# Machine-learning estimates for materials that may not exist (not first-principles results)

ML-HSE06 run on Mn5H12CdCl3Se (Cc) finished: predicted least direct gap = 3.4 eV
ML-r²SCAN+U run on RbTlP4Cl14 (Cm) finished: predicted least direct gap = 3.7 eV
ML-r2SCAN run on Mg₅NpN₅ (C2/m) finished: predicted least direct gap = 0.5 eV
ML-r2SCAN run on NaP₄N₇ (Pnma) finished: predicted least direct gap = 4.7 eV
ML-HSE06 run on Cs₃Na₃As₂ (R-3m) finished: predicted least direct gap = 1.1 eV
ML-HSE06 run on LiCe₂CoO₆ (I4/mmm) finished: predicted least direct gap = 2.9 eV
ML-HSE06 run on rubidium magnesium chloride (P6₃/mmc) finished: predicted least direct gap = 6.6 eV
ML-HSE06 run on BaCa₂ZrP₄O₁₆ (P1) finished: predicted least direct gap = 5.8 eV
ML-r²SCANh run on Ca4Sb2O9 (Pbam) finished: predicted least direct gap = 4.4 eV
ML-PBE0 run on RhAlO₃ (R-3c) finished: predicted least direct gap = 4.1 eV
ML-HSE06 run on La2MgF8 (C2/m) finished: predicted least direct gap = 9.1 eV
ML-r²SCAN+rVV10 run on Na2Se (Fm-3m) finished: predicted least direct gap = 2.6 eV
ML-r²SCAN+rVV10 run on MgCdSe₂ (I-42d) finished: predicted least direct gap = 2.1 eV
ML-HSE06 run on Rh2P3Xe2F19 (P-1) finished: predicted least direct gap = 2.9 eV
ML-HSE06 run on Sr₃InS₅ (P2₁) finished: predicted least direct gap = 2.5 eV
ML-HSE06 run on Sr₂NpTiO₆ (C2/c) finished: predicted least direct gap = 2.8 eV